Neural-network predictions for real and hypothetical materials

ML-r2SCAN+rVV10 run on indium(110) on top of cubic germanium telluride (111) (remark: this method failed a lab check) finished: W_sep = 0.76 J/m²
ML-r2SCAN+rVV10 run on hexagonal gallium nitride (10-10) on top of tantalum(V) nitride (110) (remark: this method failed a lab check) finished: W_sep = 1.79 J/m²
ML-r2SCAN+rVV10 run on yttrium nitride (100) on top of GST(0001) (remark: this method failed a lab check) finished: W_sep = 0.51 J/m²
ML-r2SCAN+rVV10 run on tantalum diarsenide (20-1) on top of Ge2As2Te5(0001) (remark: this method failed a lab check) finished: W_sep = 0.51 J/m²
ML-r2SCAN+rVV10 run on magnesium fluoride (100) on top of lanthanum monoselenide (100) (remark: this method failed a lab check) finished: W_sep = 0.74 J/m²
ML-r2SCAN+rVV10 run on Pm-3m HfRu(100) on P-6m2 MoP(0001) (remark: this method failed a lab check) finished: W_sep = 5.31 J/m²
ML-r2SCAN+rVV10 run on YPt3(100) on top of barium orthostannate (001) (remark: this method failed a lab check) finished: W_sep = 1.42 J/m²
ML-r2SCAN+rVV10 run on barium selenide (100) on top of nickel disilicide (111) (remark: this method failed a lab check) finished: W_sep = 0.70 J/m²
ML-r2SCAN+rVV10 run on InGaSb2(112) [zincblende (110)] on top of barium sulfide (100) (remark: this method failed a lab check) finished: W_sep = 0.34 J/m²
ML-r2SCAN+rVV10 run on zinc gallate (100) on top of hafnium triselenide (001) (remark: this method failed a lab check) finished: W_sep = 0.42 J/m²
ML-r2SCAN+rVV10 run on HfMo2(100) on top of ruthenium(10-11), fit 3 (remark: this method failed a lab check) finished: W_sep = 5.50 J/m²
ML-r2SCAN+rVV10 run on P63mc CdSe(10-10) on P63/mmc MoSe2(0001) (remark: this method failed a lab check) finished: W_sep = 0.26 J/m²
ML-r2SCAN+rVV10 run on neodymium antimonide (100) on top of ZnPtF6(01-12) (remark: this method failed a lab check) finished: W_sep = 1.28 J/m²
ML-r2SCAN+rVV10 run on titanium dioxide (112) (I41/amd) on top of xenon(110) (remark: this method failed a lab check) finished: W_sep = 0.14 J/m²
ML-r2SCAN+rVV10 run on chromium tetraboride (001) on top of trigonal silica(01-11) (remark: this method failed a lab check) finished: W_sep = 1.83 J/m²
ML-r2SCAN+rVV10 run on aluminum arsenide (110) on top of t-HfO2(101) (remark: this method failed a lab check) finished: W_sep = 1.14 J/m²
ML-r2SCAN+rVV10 run on thallium iodide (001) on top of cesium hexachloroplumbate(IV) (100) (remark: this method failed a lab check) finished: W_sep = 0.18 J/m²
ML-r2SCAN+rVV10 run on Im-3m W(110) on P63mc GaN(11-20) (remark: this method failed a lab check) finished: W_sep = 3.02 J/m²
ML-r2SCAN+rVV10 run on Pm-3m Cu3Au(111) on Pnma IrSi(010) (remark: this method failed a lab check) finished: W_sep = 3.24 J/m²
ML-r2SCAN+rVV10 run on platinum ditelluride (0001) on top of Cu3Sn(100) (remark: this method failed a lab check) finished: W_sep = 0.87 J/m²
ML-r2SCAN+rVV10 run on tungsten diphosphide (111) on top of scandium tantalate (010) (remark: this method failed a lab check) finished: W_sep = 0.93 J/m²
ML-r2SCAN+rVV10 run on magnesium tungstate (010) on top of scandium niobate (010) (remark: this method failed a lab check) finished: W_sep = 1.74 J/m²
ML-r2SCAN+rVV10 run on Sb2Te2Se(0001) on top of Pd2B(101) (remark: this method failed a lab check) finished: W_sep = 1.06 J/m²
ML-r2SCAN+rVV10 run on silver(111) on top of gallium fluoride (01-12) (remark: this method failed a lab check) finished: W_sep = 0.38 J/m²
ML-r2SCAN+rVV10 run on barium bismuthate (010) on top of PdCoO2(01-12) (remark: this method failed a lab check) finished: W_sep = 1.49 J/m²
ML-r2SCAN+rVV10 run on ZrW2(110) on top of gold(111) (remark: this method failed a lab check) finished: W_sep = 4.01 J/m²
ML-r2SCAN+rVV10 run on CaAg(010) on top of cadmium germanium arsenide (110) (remark: this method failed a lab check) finished: W_sep = 1.54 J/m²
ML-r2SCAN+rVV10 run on Fm-3m ScS(100) on Fd-3m MgAl2O4(100) (remark: this method failed a lab check) finished: W_sep = 1.85 J/m²
ML-r2SCAN+rVV10 run on zinc ferrite (100) on top of hexagonal cadmium sulfide (10-10) (remark: this method failed a lab check) finished: W_sep = 1.19 J/m²
ML-r2SCAN+rVV10 run on magnesium diboride (10-10) on top of hafnium silicate (101) (remark: this method failed a lab check) finished: W_sep = 1.96 J/m²
ML-r2SCAN+rVV10 run on zirconium disilicide (010) on top of pentamolybdenum trisilicide (101), fit 4 (remark: this method failed a lab check) finished: W_sep = 4.27 J/m²
ML-r2SCAN+rVV10 run on titanium(0001) on top of MgAg(110) (remark: this method failed a lab check) finished: W_sep = 2.91 J/m²